# Output of a DFT surrogate for known or invented materials (not first-principles results)

Calculations on NSSc4Se2 in P2/m, no. 10 with ML-r²SCAN yield a lateral contraction ratio ν of 0.224.
Calculations on Al2BiY2 in P4/mbm, no. 127 with ML-r2SCAN+rVV10 yield a DOS(EF) (with SOC) of 0.368 per eV per atom.
Calculations on PuSb2 in I41/amd, no. 141 with ML-r²SCAN yield a Debye temperature θD of 200 K.
Calculations on Ca4H12Os3 in Im-3m, no. 229 with ML-r²SCAN yield an electronic density of states at the Fermi level N(EF) of 0.215 per eV per atom.
Calculations on FK2Ni3O12P3Zn in P21/m, no. 11 with ML-r2SCAN shifted to the HSE06 gap yield a birefringence in the long-wavelength limit of 0.0168.
Calculations on Ca3Ge7Rh2 in Cmmm, no. 65 with ML-r²SCAN yield a modulus of elasticity of 81 GPa.
With ML-r²SCAN, we obtain for BaIn2GeSi in P3m1 an rms band velocity at the Fermi level of 4.81 ×10⁵ m/s.
With ML-r²SCAN, we obtain for Cl3HfRh4 in P4/mmm, no. 123 a lowest plasmon frequency of 14.2 eV.
Calculations on Bi2GeO4 in Ama2, no. 40 with ML-r²SCAN yield an equivalent Debye temperature for the first phonon frequency moment of 522 K.
With ML-r²SCAN, we obtain for C9Ge11Nb12Si2Ta14 in Pm, no. 6 a cell volume per atom of 14.8 Å3/atom.
Calculations on AlNbO6Ti in P42nm, no. 102 with ML-r²SCAN yield a predicted direct band gap of 2.38 eV.
With ML-r²SCAN, we obtain for the (010) surface of O6P2Zn in C2/c, no. 15 an occupied surface-state energy relative to the VBM of 0.82 eV.
Calculations on Cd2GaLiS4 in Pmn21, no. 31 with ML-r²SCAN yield an absolute infrared intensity of the most intense band of 433 km/mol.
With ML-r2SCAN with spin–orbit coupling, we obtain for GaO4Ta in Cmcm, no. 63 a spin splitting of the valence band of 0.00 meV.
Calculations on BaIrMg11 in C2/m, no. 12 with ML-r²SCAN yield a plasmonic quality factor −ε1/ε2 at 633 nm of 0.84.
Calculations on Fm-3m NiSi2(110) on Pmn21 Ag3AsS4(010) with ML-r2SCAN+rVV10 with HSE06 band edges (remark: this method failed a lab check) yield a Schottky barrier to the valence band of 1.04 eV.